Machine-learning estimates

With ML-r²SCAN+rVV10, we obtain for amorphous SiO₂–GeO₂–TiO₂–BaO (48 mol% SiO₂, 24 mol% GeO₂, 20 mol% TiO₂, 8 mol% BaO) (remark: a learned potential made the glass) a density of 3.14 g/cm³. With ML-r²SCAN+rVV10, we obtain for paired Ge-on-Te and Te-on-Ge antisites in germanium telluride (Pnma) (charge: 0) an energy to exchange two nearby atoms of 1.64 eV. With ML-HSE06 + SOC, we obtain for an InAlAs (In content 56.25%)/In₀.₀₆₂₅Al₀.₀₆₂₅Ga₀.₈₇₅Sb heterostructure, strained to GaSb (001) (remark: this method failed a lab check) an electron barrier from the first layer into the second of 0.39 eV. Calculations on TlSbF₄ (101) (Pnma) with ML-r2SCAN yield an ionization energy of 6.53 eV. Calculations on monolayer BiOBr on Au(110) with ML-r²SCAN+rVV10 yield a unrelaxed work of separation of 0.45 J/m². With ML-r²SCAN+rVV10, we obtain for phosphenic fluoride (P2₁) a bulk modulus of 18.6 GPa. With ML-r²SCAN+rVV10, we obtain for germanium selenide (F-43m) (for T = 300 K) an isotopically pure lattice thermal conductivity of 4.8 W/(m K). Calculations on amorphous Al₂O₃–SiO₂–WO₃ (38.9 mol% Al₂O₃, 38.9 mol% SiO₂, 22.2 mol% WO₃) with ML-r2SCAN (remark: a learned potential made the glass) yield a static dielectric constant of 6.73. Calculations on Mn and Cr on each other's sites in MnCr4Co3S12 (F-43m) (charge: 0) with ML-r2SCAN yield an energy to exchange two nearby atoms of 0.16 eV. With ML-r2SCAN, we obtain for KLi₄NbO₅ (P-1) a shear modulus of 47.1 GPa. With ML-DD-r²SCANH with spin-orbit coupling, we obtain for NdCd₃P₃ (P6₃/mmc) (remark: 4f levels left out) an estimated band gap of 1.13 eV. With ML-r²SCAN+rVV10, we obtain for Se₁₀H₁₀Br₆RhN₂ (P-1) a hole mass of 6.2 m_e. Calculations on Ta₄Au₂C₂N (P-3m1) with ML-r2SCAN yield a shear modulus of 96 GPa. Calculations on a dilute solid solution of silicon in bismuth (R-3m) with ML-r²SCAN+rVV10 yield a heat of solution from its element of 1.23 eV. With ML-r2SCAN, we obtain for La₁₂Al₃GaBi₂ (I4/mmm) a formation energy of -0.51 eV per atom. Calculations on GaAl₂BN₄ (Pmn2₁) with ML-r2SCAN yield an electronic permittivity of 4.59. With ML-r²SCAN+U, we obtain for ScAl₂CrO₆ (R3) a hole mass of 7.5 m_e. Calculations on Cs₃Ge₂Br₇ (I4/mmm) with ML-r²SCAN+rVV10 yield an electron effective mass of 0.225 electron masses. Calculations on SnCaCo(SeO4)2 (P-1) with ML-PBEsol+U (remark: without LO-TO splitting) yield a highest zone-center phonon of 836 cm⁻¹. Calculations on Ho₇Zn₂Te₂ (C2/m) with ML-r2SCAN yield a shear modulus of 33.4 GPa. Calculations on a Cu-on-As antisite (Cu_As) in Cu₃AsO₄ (P-3m1) with ML-HSE06 (remark: further charges may be stable) yield a transition level above valence band (0/-1) of 0.36 eV. Calculations on BaNb₂Xe₅F₂₂ (Fmmm) with ML-r2SCAN yield a formation energy of -2.16 eV per atom. Calculations on Li on the Ca site (Li_Ca) in ordered CaSe₀.₂S₀.₈ (C2/m) with ML-r²SCAN with HSE06 band edges (remark: further charges may be stable) yield a transition level above valence band (0/-1) of 0.45 eV. Calculations on NiMnAsO6 (C2/c) with ML-HSE06 yield an estimated band gap of 1.51 eV. Calculations on an Al₀.₁₂₅Ga₀.₈₇₅As₀.₆₂₅Sb₀.₃₇₅/In₀.₅₆₂₅Al₀.₄₃₇₅As₀.₈₇₅P₀.₁₂₅ heterostructure, strained to In₀.₉₃₇₅Ga₀.₀₆₂₅P (001) with ML-HSE06 + SOC (remark: this method failed a lab check) yield an electron barrier from the first layer into the second of -0.03 eV. With an ML model of a dielectric-dependent hybrid + SOC, we obtain for K0.5Na0.5SbO3/LaAl0.25Sc0.75O3 on LaGaO3(001) (remark: this method failed a lab check) an electron barrier from the first layer into the second of 3.95 eV. Calculations on Mo5O14Cl2 (Cm) with ML-r²SCAN, quasi-harmonic to first order yield a mean linear thermal expansion at 300 K by r2SCAN of 14.2 10⁻⁶/K. With ML-r²SCAN+rVV10, we obtain for KLiThSe₂S (P4/mmm) an electron effective mass of 0.69 electron masses. Calculations on Mo₂O₂(PO₄)(P₂O₇) (Cc) with ML-r²SCAN+U yield a hole mass of 8.5 m_e. With ML-r²SCAN+rVV10 with HSE06 band edges, we obtain for Ba₂ZnSb₂(110) grown on FeSe₂(101) a valence offset (film less substrate) of 0.76 eV. Calculations on a GaAs/Al₀.₈₇₅Ga₀.₁₂₅As₀.₁₂₅P₀.₈₇₅ heterostructure, strained to InP (110) with ML-HSE06 + SOC (remark: this method failed a lab check) yield a hole barrier from the first layer into the second of 0.68 eV. With ML-r2SCAN, we obtain for Ag₂InAlTe₄ (I-4) a bulk modulus of 44.6 GPa.